However they are worded, all statements below give machine-learned estimates of the named method's results, not calculations or measurements. Some random noise has been added.

Modelling the first-neighbour pair formed by a single Cd atom replacing Zr and S at an interstitial site in ZrO2 (P21/c) with ML-HSE06, one finds that the binding energy (cost of moving the two defects far apart, all species neutral) is about 2.8 eV.
Within ML-HSE06, the pair binding energy (neutral charge states, negative if unbound) for silicon containing the Cd_Si substitutional defect and substitutional Fe as nearest neighbours comes to 0.49 eV.
As for the Au(111)/rutile-type RuO2(110) junction incorporating 1.0e15 O atoms per square centimetre (remark: this method has passed no lab check, and failed one on pairs that react), the relaxed adhesion energy (work per area to split the interface, minimized over which surface keeps the impurity) with ML-r2SCAN+rVV10 comes out at 1.0 J/m².
Based on ML-r2SCAN, the interface segregation energy (referenced to the dopant inside the semiconductor, negative if the best interface site attracts it) for Rh2Sb (relaxed from COD 7222905) on Si(110) with an extra Pt atom between lattice sites at the interface (remark: an idealized interface) is estimated at -1.6 eV.
Q: What is the ML-HSE06 neutral-pair binding energy (positive when the pair is more stable than its separate neutral parts) for the nearest-neighbour configuration of one N atom in place of a host O atom and the C_O substitutional defect in anatase TiO2? A: 1.9 eV.
The predicted segregation energy (negative when the best interface site is more stable than a site inside the semiconductor) for Al on the Si sublattice located at the Si(001)/Mo boundary (remark: an idealized interface), using ML-r2SCAN, is -1.9 eV.
For W(110) bonded to TiSi-ended Mn5Si3-type Ti5Si3(10-11) with H at 8.2 atoms per nm² in between (remark: not checked against measurements), the ML-r2SCAN relaxed work of separation (cost per unit area of detaching the film, with the impurity on the more favourable face) is about 2.89 J/m².
In the ML-HSE06 description of SiGe (F-43m) containing the Cd-on-Si substitution and one Zn atom in place of a host Si atom as nearest neighbours, the neutral-state binding energy is 0.7 eV.
Our ML-r2SCAN+rVV10 estimate of the work of adhesion (energy per area to part the interface into relaxed surfaces, leaving the impurity where the energy is lower) for W(110) deposited over 11.2 atoms/nm² of Cl on TiN(110) (rock salt structure) (remark: this method has passed no lab check, and failed one on pairs that react) is 2.3 J/m2.
The ML-HSE06 prediction for the association energy (energy released on pairing, with all species neutral) of the first-neighbour pair formed by As at a site normally held by N and an interstitial Mn atom in AlN (P63mc) is 1.4 eV.
Question: For Pd at an interstitial site at the Si(001) face beneath a layer of amorphous Si0.7Ge0.3O2 (remark: an idealized interface; a learned potential made the glass), what is the bulk-to-interface segregation energy in ML-r2SCAN? Answer: about -1.62 eV.
